Estimates, from a fitted model

For each compound: ML-estimated Young's modulus [GPa]; ML-estimated thermal conductivity [W/(m K)]; ML-estimated melting point [K]; ML-estimated Debye temperature [K]
EuGa2Ge: 76 9 988 241
As8La7Si10: 116 3.2 1726 342
LaHo2SbO7: 212 1.5 2283 451
Hf0.08Zr0.92N0.935: 387 63 3283 546
TiRuSb: 133 12 1779 298
Ti0.38W0.62C: 513 31 3054 635
Al5Co4Pd [Pm-3m, No. 221]: 230 56 1768 542
Ti0.6V0.4C: 475 27 2893 883
Ti7Zr3C7N3: 454 32 3031 818
Hf0.85Zr0.15B2: 538 100 3493 733
TaAs1.85Al0.15: 190 3.6 1747 342
Sc3Al0.95La0.05N: 223 23 2105 589
Ge2MoTm4 [Immm, No. 71]: 121 1.5 1815 253
CdZnSi2Sb4: 71 4.4 873 248
ZnV2ZrO8: 125 2.6 1531 448
Hf3Al1.3Si0.7: 204 13 2143 318
LiZnBP2O8: 102 2.0 1182 529
SrMo2Pb2: 81 2.7 1318 179
HfZr4Ge4N: 229 14 2259 399
ZrAs0.907Sb0.0281: 168 7.8 2221 364
Ta3W: 216 54 3114 276
GdPt5: 219 26 2229 260
TmMn2: 126 4.5 1560 297
NdMo2Si2: 199 19 2161 387
Fe0.98Ni0.02: 200 73 1715 459
Al6Ni: 130 52 1021 488
VPd7: 182 26 1519 303
HoCdGe [P-62m, No. 189]: 118 3.2 1568 278
Ti0.92V0.08C: 461 31 3035 914
Pr2S3O12: 71 2.0 1109 363
Ti0.9In0.1 [P63/mmc]: 128 5.6 1670 372
Mn2B4Mo: 400 30 2182 774